The numbers that follow are not calculations or measurements: all are machine-learned estimates of what the specified method would give. Some random noise has been added.

Next is a defect pair in SiGe, ordered as zinc blende (the real alloy is random) with the H interstitial next to Pt on the Ge sublattice, where ML-HSE06 puts the complex binding energy (sum of the two neutral formation energies minus that of the neutral pair) at 1.9 eV.
For the interfacial work of separation (both surfaces relaxed, impurity retained by the one that binds it more strongly) for the NiAl(110)/FeSi-type CoSi(001) interface after the addition of H at a dose of 9.6e14 cm^-2 (remark: this method has passed no lab check, and failed one on pairs that react), the ML-r2SCAN+rVV10 value is about 2.0 J/m².
Estimated binding energy for a pair of adjacent defects in rock-salt MgO comprising interstitial N and a single Te atom replacing O (remark: all defects neutral) (ML-HSE06): 0.43 eV.
The ML-r2SCAN prediction for the solute segregation energy (energy with the dopant at its preferred interface site less that with it in the semiconductor) of one H atom in an interstitial position at the boundary between Si(110) and a film of NbIr (remark: an idealized interface) is about -0.53 eV.
The value we adopt for the ML-HSE06 neutral-state binding energy of a single Ge atom replacing Be directly beside P occupying one O site in BeO is 6.60 eV.
This section concerns a film of Cu3Au(111) on fluorite-type CaF2(111) with B at a dose of 1.1e15 cm^-2 at the interface (remark: not checked against measurements), whose relaxed work of adhesion in ML-r2SCAN is 0.21 J/m².
For zinc-blende ZnTe containing the P_Te substitutional defect and a single F atom replacing Te as nearest neighbours, the ML-HSE06 pair binding energy (energy of the isolated neutral defects minus that of the neutral pair) is 1.9 eV.
As for substitutional Ca on the Si site and a substitutional H atom on neighbouring sites in silicon, the binding energy (neutral pair relative to its separate neutral parts, positive if bound) with ML-HSE06 comes out at 3.20 eV.
The ML-r2SCAN+rVV10 value of the relaxed separation work for AgMg(110) bonded to Mg-ended MgB2(0001) (aluminium diboride structure) with 0.58 ML of S in between (remark: this method has passed no lab check, and failed one on pairs that react) is 1.8 J/m2.
Our ML-r2SCAN estimate of the dopant segregation energy (positive if the dopant prefers the semiconductor interior to every interface site) for Pt7Cu (relaxed from COD 9017665) on Si(110) with Bi on a host lattice site at the interface (remark: an idealized interface) is about -0.70 eV.
The ML-r2SCAN+rVV10 value of the relaxed separation work for a film of Hf(0001) on LiCl(001) (rock salt structure) with an amount of Mn equivalent to 1/3 ML at the interface (remark: this method failed a lab check: a work of adhesion's change between two substrates) is 0.8 J/m².
[ML-r2SCAN+rVV10] The interfacial work of separation (both surfaces relaxed, impurity retained by the one that binds it more strongly) for IrO2(110) (rutile structure) covered first with H at a dose of 7.5e14 cm^-2 and then with Au(001) (remark: this method has passed no lab check, and failed one on pairs that react) is 0.99 J/m².
